{"compound": "C8H6Cl2F3S6", "space_group": "Cmcm, #63", "method": "ML-r²SCAN+rVV10", "theoretical density [g/cm³]": 2.0}
{"compound": "Li6GeS5F2", "space_group": "Ibam, #72", "method": "ML-r2SCAN", "elastic anisotropy (universal index)": 0.4}
{"compound": "Sr-Pt-Zn compound SrPtZn2", "space_group": "P4/n, #85", "method": "ML-r2SCAN", "volume-specific absorption cross-section σ_abs/V of a small sphere in H₂O (400–700 nm) [μm²/μm³]": 24}
{"compound": "lithium gallium phosphide Li6GaP3", "space_group": "P-1, #2", "method": "ML-r²SCAN shifted to the HSE06 gap", "direct optical absorption onset E_onset at 10 μm⁻¹ [eV]": 2.9}
{"compound": "Mg3Ge6O9N4", "space_group": "P3, #143", "method": "ML-r²SCAN shifted to the HSE06 gap", "Abbe number": 41}
{"compound": "W-Ru compound W2Ru", "space_group": "Cmme, #67", "method": "ML-r2SCAN", "theoretical density [g/cm³]": 17}
{"compound": "C6Na12TiO14P2", "space_group": "P-1, #2", "method": "ML-r²SCAN+U+rVV10", "compressional wave velocity [km/s]": 5.9}
{"compound": "Ni2GeGa3", "space_group": "Fmmm, #69", "method": "ML-r2SCAN", "maximum plasma frequency [eV]": 6.3}
{"compound": "YPb2SbO6", "space_group": "Fm-3m, #225", "method": "ML-r²SCAN shifted to the HSE06 gap + spin-orbit coupling", "direct optical absorption onset E_onset at 1 μm⁻¹ [eV]": 3.5}
{"compound": "Bi4Re16Ta14Zr4Na", "space_group": "P4/mmm, #123", "method": "ML-r2SCAN", "total DOS at the Fermi energy [per eV per atom]": 0.37}
{"compound": "K2CoN4H8", "space_group": "P21/c, #14", "method": "ML-HSE06", "predicted smallest direct band-gap energy Eg,dir [eV]": 3.3}
{"compound": "SnMgTeO6", "space_group": "P-31c, #163", "method": "ML-r²SCAN+U shifted to the HSE06 gap", "direct optical absorption onset E_onset at 10 μm⁻¹ [eV]": 5.2}